Estimates, from a fitted model

Columns: ML-estimated elastic constant C44 [GPa]; ML-estimated Debye temperature [K]; ML-estimated compression modulus [gigapascals]; ML-estimated thermal expansion coefficient α [×10⁻⁶ K⁻¹]
Dy2ZnI2Cl6: 7.2, 150, 19, 22.9
Zr5O6: 99, 520, 190, 8.4
F (space group P63/mmc): 1.35, 160, 3.9, 43.2
KCl0.65Br0.35: 6.3, 210, 18, 38.4
TiV2: 30.9, 290, 140, 8.4
Cu0.98Au0.02: 75, 340, 140, 16.3
Ga2GeI6Cl4: 6.6, 120, 12, 25.9
Mn2.43Fe0.47Ca0.048Sr0.072Al1.98Si3O12: 96, 720, 180, 5.9
Rb2ZnF4: 15.0, 280, 43, 21.6
Al0.8Co6.32W0.748Si0.132: 150, 440, 210, 11.3
HoGa3Si2Ir2: 75, 320, 150, 10.4
Dy0.89Tb0.11: 23.4, 170, 41, 10.0
SbSi2: 36.3, 320, 56, 7.4
ErAsO4: 65, 440, 140, 5.4
La2Hf2.0622C0.8838: 28.5, 210, 67, 7.3
MgTmCd3: 35.9, 220, 59, 18.8